Output of a DFT surrogate:

Crystal	Symmetry	Method	Electron effective mass m* [m₀]
Li3SrCuN2	Imma	ML-r2SCAN meta-GGA	0.40
monoclinic NiTl2Sr3Na6Cl16	C2/c	ML-r2SCAN+rVV10	21.0
trigonal AgTeCoF6	P-31c	ML-r2SCAN+U	3.5
Ho(NO3)3	P21/c	ML-r2SCAN+rVV10	3.8
monoclinic Cs2AsPH4O8	Cc	ML-r2SCAN+rVV10	0.54
triclinic CrMn3TiNa4O10	P1	ML-r2SCAN+U	3.6
cubic MnCa3O4	Pm-3m	ML-r2SCAN+U	0.54
hexagonal ScLaO3	P63/mmc	ML-r2SCAN meta-GGA	1.00
orthorhombic PtCdCs2Cl6	Cmm2	ML-r2SCAN+rVV10	0.93
monoclinic CuLa2S4	P21/c	ML-r2SCAN meta-GGA	2.38
orthorhombic PbLi4O4	Cmcm	ML-r2SCAN meta-GGA	0.52
CaSO3	P21/m	ML-r2SCAN meta-GGA	1.40